Surrogate-model predictions

When Al on B's site next to interstitial K in bulk hexagonal BN is calculated with estimated HSE06, the reaction energy gain for Al_B(-2) + K_i(+1) → Al_B–K_i(-1) is 3.38 eV. When a complex of F on the O site and an extra, interstitial O atom in α-quartz SiO2 is calculated with ML-HSE06 (remark: shallow levels aren't counted), the location of ε(+1/0) above the valence band edge is 1.49 eV. We ran ML-estimated HSE06 on the Ni_i defect paired with one W atom in place of a host In atom at nearest-neighbour distance in bixbyite In2O3 and found that its charge-conserving binding energy for W_In(+3) + Ni_i(0) + 2 e⁻ → W_In–Ni_i(+1) is 0.53 eV. We ran ML-predicted HSE06 on a nearest-neighbor pair of an extra, interstitial Cu atom and interstitial Cu in monoclinic HfO2 (remark: shallow levels aren't counted) and found that its transition level above valence band (+3/+2) is 2.18 eV. We ran ML-HSE06 on a vacancy of O next to interstitial Cu in A-La2O3 (remark: shallow levels aren't counted) and found that its transition level above valence band (-1/-3) is 4.98 eV. We ran ML-predicted HSE06 on Pt interstitial [+2] in ZnSe (zinc-blende) and found that its migration barrier is 0.98 eV. When Au migration by the interstitial mechanism in YF3 [Pnma] (orthorhombic, charge +1) is calculated with ML-predicted HSE06, the migration barrier is 1.28 eV. We ran ML-estimated HSE06 on C replacing a Ga atom paired with In on the Ga site in β-Ga2O3 and found that its binding energy (positive if they attract) (C_Ga(+2) + In_Ga(0) → C_Ga–In_Ga(+2)) is 0.21 eV.